- S-Se-W glass (35 at.% Se and 24 at.% W, balance S): ML-r2SCAN+rVV10 (remark: a learned potential made the glass) formation energy E_f -0.49 eV atom⁻¹
- bismuth tungsten molybdenum oxide Bi8W7Mo5O48 (space group P3m1): ML-r2SCAN meta-GGA formation enthalpy -1.95 eV atom⁻¹
- silver tantalum oxide AgTa3O8 (space group Ibam): ML-r2SCAN meta-GGA predicted band gap E_g 2.64 eV
- AgGa5TlNaS9 (space group F-43m): ML-r2SCAN meta-GGA r2SCAN electronic dielectric constant 6.68
- MgAl7Zn7HgSb7Te9 (space group R3m), (01-12) surface: ML-r2SCAN meta-GGA ionisation energy 5.14 eV
- Ag2InMg2GdNa2F14 (space group P-1): ML-HSE06 hybrid DFT predicted band gap E_g 4.34 eV
- ZrLaON glass (28.4 at.% Zr, 11.1 at.% La, 34.5 at.% O and 26 at.% N): ML-r2SCAN with HSE06's shift (remark: a learned potential made the glass; this method failed a lab check) predicted Tauc gap energy E_T 3.11 eV
- Sc6InAg5Sb2As (space group R-3m): ML-r2SCAN meta-GGA formation enthalpy -0.65 eV atom⁻¹
- ScSeO4 (space group P-4m2): ML-r2SCAN meta-GGA B_0 108 GPa
- Sb-Se-Ge glass (31 at.% Se and 21 at.% Ge, balance Sb): ML-r2SCAN+rVV10 (remark: a learned potential made the glass) density ρ 5.51 g cm⁻³
- Se-S-Ge-As glass (27 at.% S, 22 at.% Ge and 20 at.% As, balance Se): ML-r2SCAN+D3 (remark: a learned potential made the glass) energy of formation -0.14 eV atom⁻¹
- Y-Ag-Zn compound YAg2Zn3 (space group P6/mmm), (21-31) facet: ML-r2SCAN meta-GGA E_vac − E_F 3.95 eV
- tantalum cobalt arsenide Ta4Co5As5 (space group I-4), thorium in an interstitial position (Th_i), at the allowed chemical potentials that minimize its formation energy: ML-r2SCAN with HSE06 band edges (remark: further charges may be stable) formation energy with the Fermi level at midgap 4.91 eV
- Ge3As2P (space group I4/mmm): ML-r2SCAN meta-GGA plasma energy ħω_p 8.65 eV
- double-layer Cu2As4Te3Cl2: ML-r2SCAN+rVV10 (remark: this method failed a lab check) interfacial work of separation 0.331 J/m^2
- Ti6Ta3Se17S4 (space group C2/m): ML-r2SCAN meta-GGA shear modulus of elasticity 16.3 GPa